Approximate values from a learned model for materials that may not exist.

compound & symmetry & case & method & remark & result \\
\hline
Fm-3m Pb(111) on I41/a ZrGeO4(112), fit 2 & - & - & ML-r2SCAN+rVV10 & this method failed a lab check & work of interfacial separation 1.1 J/m2 \\
Ni4Al intermetallic & I4/m, no. 87 & - & ML-DFT (LDA) & - & estimated Eg 0.0 eV \\
BaNa2SrTa7InO22 & Pc, no. 7 & - & ML-r2SCAN+U & without LO-TO splitting & maximum zone-center phonon frequency (no LO-TO splitting) 961 1/cm \\
(110) CsSiAsTe surface & P-43m, no. 215 & from the bulk band edges & ML-DFT-r2SCAN & - & ionization potential (IP) 3.4 eV \\
ZrIr6Si4 & R3m & - & ML-DFT-PBEsol & - & shear modulus 102 GPa \\
(100) ordered ZnTe0.75S0.25 surface & Pmn21, no. 31 & - & ML-DFT-r2SCAN & - & ionization potential (IP) 5.6 eV \\
C32H34Cl4O6Ru2 & P-1, no. 2 & - & ML-r2SCAN+rVV10 & - & average electron effective mass 14 m₀ \\
AcGaZrO5 & C2/c & (110) surface & ML-RPBE & - & ΔE_ads(COOH) at the RPBE level 0.5 eV \\
Lu17Al6ZrO36 (lutetium aluminum zirconium oxide) & P1, no. 1 & - & ML-r2SCAN+U & - & average electron effective mass 0.6 m₀ \\
Pb5Br2F8 & R3m, no. 160 & - & ML-GW (G0W0 from r2SCAN) & - & estimated Eg 5.4 eV \\
TmCrO3 & Pnma & - & ML-r2SCAN+U, with HSE06's ε∞ & - & total (electronic + ionic) dielectric constant 16 \\
Ti3Fe(AsO4)4 & Pm & - & ML-r2SCAN+U and HSE06 & - & total (electronic + ionic) dielectric constant 12 \\
(11-20) ordered Ba0.5Sr0.5ZrO3 surface & R3m, no. 160 & - & ML-DFT-r2SCAN & - & γ_surf 1.3 J/m2 \\
Pnma YAlO3(001) on I4/mcm TiSb2(110) & - & - & ML-r2SCAN+rVV10 & this method failed a lab check & work of interfacial separation 1.5 J/m2 \\
In dissolved in Ni at 700 K & - & - & ML-DFT-r2SCAN & - & ΔG_seg at grain boundaries -0.7 eV \\
Sc3FeC4–InGaP2(001) interface & - & - & ML-DFT-r2SCAN & - & interfacial energy -0.5 J/m2 \\
calcium metaphosphate (CaP2O6) & Pnma, no. 62 & - & ML-DFT-r2SCAN & - & bulk elastic modulus 67 GPa \\
P63/mmc SrIn2P2(0001) on P42/mnm SnO2(110) & - & - & ML-r2SCAN+rVV10 & this method failed a lab check & work of interfacial separation 1.6 J/m2 \\
trirutile zinc antimonate (100)/cubic thallium hexachloroplatinate (110) heterojunction & - & - & ML-r2SCAN+rVV10 with HSE06 band edges & - & valence-band edge of ZnSb2O6 above that of Tl2PtCl6 -1.5 eV \\
SrCaMn3O8 (strontium calcium manganese oxide) & Pnma, no. 62 & - & ML-PBE0 & - & total (electronic + ionic) dielectric constant 30 \\
GaAsSb (Sb fraction 0.75)–indium phosphide heterointerface, coherently strained to (001)-oriented GaAs & - & - & ML-HSE06 + SOC & this method failed a lab check & valence-band edge of GaAs0.25Sb0.75 above that of InP 1.2 eV \\
PrZrO2N & P21/c & interstitial O & ML-r2SCAN with HSE06 band edges & further charges may be stable; 4f levels left out & (0/1−) thermodynamic transition level above the valence band edge 1.2 eV \\
La4Ag2TeRhC2 & P4/nmm, no. 129 & - & ML-DFT-r2SCAN & - & shear modulus 31 GPa \\
P21/m TaSe3(001) on Ia-3 Dy2O3(110) & - & - & ML-r2SCAN+rVV10 & this method failed a lab check & work of interfacial separation 0.5 J/m2 \\
SiGe (Ge fraction 0.5)–Si0.125Cr0.875 heterointerface, coherently strained to (001)-oriented Si & - & - & ML-HSE06 + SOC & this method failed a lab check & conduction-band edge of Si0.125Cr0.875 above that of Si0.5Ge0.5 0.1 eV \\
Ba2RhH5 (barium rhodium hydride) & I4mm, no. 107 & evaluated at temperature T = 300 K & ML-DFT-r2SCAN & - & lattice thermal conductivity without isotope scattering 3 W/(m·K) \\
PdV2Te6 (palladium vanadium telluride) & C2/m, no. 12 & (100) surface plane & an ML model of the study of adsorption in HSE06+D4 (starting from r2SCAN+rVV10's structures) & - & HSE06-D4 Ead of O 1.6 eV \\
ZnZrGa3 intermetallic & Cmcm, no. 63 & (101) surface plane & ML-DFT-r2SCAN & - & work function φ 4.3 eV \\
rhombohedral alumina(0001) on top of face-centered cubic rhodium(111) & - & - & ML-r2SCAN+rVV10 & this method failed a lab check & work of interfacial separation 1.6 J/m2 \\
LiPtBiS2 (lithium platinum bismuth sulfide) & Pca21, no. 29 & - & ML-DFT-HSE06 & - & estimated Eg 0.8 eV \\
Mo15PW16N48 & P1, no. 1 & - & ML-DFT-HSE06 & - & estimated Eg 0.0 eV \\
amorphous Co66Ti29Cu5 & - & - & ML-DFT-r2SCAN & a learned potential made the glass & per-atom formation energy -0.1 eV per atom \\